Machine-learning estimates, not calculations

compound	space group	case	functional	remark	result
α-quartz SiO2	-	nearest-neighbor pair of a V_Si vacancy and niobium on the silicon site	ML-predicted HSE06	-	binding energy at E_F = the valence band's top 2.12 eV
beta-Ga2O3	-	one Li atom in an interstitial position and the Li_i defect on neighbouring sites	ML-predicted HSE06	-	binding energy (positive if they attract) (between neutral defects) -0.19 eV
SiC	F-43m	interstitial P diffusion, 3C, charge +3	estimated HSE06	-	migration barrier 2.56 eV
periclase (MgO)	-	nearest-neighbour pair of In at a site normally held by Mg and a single F interstitial	estimated HSE06	shallow levels aren't counted	+2/+1 thermodynamic level (from VBM) 0.16 eV
wurtzite AlN	-	Nb_Al substitutional defect paired with the O interstitial at nearest-neighbour distance	ML-predicted HSE06	shallow levels aren't counted	thermodynamic 0/-1 level above the valence band 4.24 eV
LiTaO3	-	Mn_i carrying total charge +3, rhombohedral	ML-estimated r2SCAN	-	diffusion barrier 1.76 eV
LaAlO3	-	interstitial Cr atoms in charge state +6, rhombohedral	estimated r2SCAN	-	migration energy 3.11 eV
In0.5Ga0.5As, with In and Ga in alternate (001) planes (the real alloy is mostly random)	-	Ca_In-Ta_Ga pair	estimated HSE06	-	binding energy of the complex formed via Ca_In(-1) + Ta_Ga(+1) → Ca_In–Ta_Ga(0) 0.3 eV